# Properties predicted by machine learning for known or invented materials

ML-r2SCAN and r2SCAN+rVV10 predicts that Pb2Se5 in P1 has a static ε_r of 52.6.

ML-r2SCAN meta-GGA predicts that Ho5InSe8 in I-4 has a static ε_r of 33.0.

ML-r2SCAN meta-GGA gives KLi3Ta3Sb9O23 in Ibam a static ε_r of 27.1.

ML-r2SCAN meta-GGA gives YB3O6 in P21212 a static ε_r of 8.0.